| Crystal | Functional | Remark | Result |
|---|---|---|---|
| a-Nb0.9Zr0.1O2.45/Ge stack | ML-r2SCAN with hybrid band edges | a learned potential made the glass; this method failed a lab check | conduction-band offset ΔE_c (Nb0.9Zr0.1O2.45 relative to Ge) 1.09 eV |
| a-B0.6Ge0.4O1.03N0.44/4H-SiC stack | ML-r2SCAN with hybrid band edges | a learned potential made the glass; this method failed a lab check | conduction-band offset ΔE_c (B0.6Ge0.4O1.03N0.44 relative to 4H-SiC) 1.91 eV |
| a-Lu0.6Zn0.4O1.3/GaN stack | ML-r2SCAN with hybrid band edges | a learned potential made the glass; this method failed a lab check | conduction-band offset ΔE_c (Lu0.6Zn0.4O1.3 relative to GaN) 0.53 eV |
| a-Ti0.5In0.5O1.07N0.46/Ge stack | ML-r2SCAN with hybrid band edges | a learned potential made the glass; this method failed a lab check | conduction-band offset ΔE_c (Ti0.5In0.5O1.07N0.46 relative to Ge) 0.59 eV |
| a-Ti0.8Ba0.2O1.8/4H-SiC stack | ML-r2SCAN with hybrid band edges | a learned potential made the glass; this method failed a lab check | conduction-band offset ΔE_c (Ti0.8Ba0.2O1.8 relative to 4H-SiC) -0.24 eV |
| a-Ge0.9Hf0.1O1.22N0.52/MoSe2 monolayer stack | ML-r2SCAN with hybrid band edges | a learned potential made the glass; this method failed a lab check | conduction-band offset ΔE_c (Ge0.9Hf0.1O1.22N0.52 relative to MoSe2) 0.25 eV |
| amorphous Al0.9Sc0.1O1.5 on Ge7Sn | ML-r2SCAN with hybrid band edges | a learned potential made the glass; this method failed a lab check | conduction-band offset ΔE_c (Al0.9Sc0.1O1.5 relative to Ge7Sn) 3.25 eV |
| a-ScYO3/Ge stack | ML-r2SCAN with hybrid band edges | a learned potential made the glass; this method failed a lab check | conduction-band offset ΔE_c (ScYO3 relative to Ge) 2.66 eV |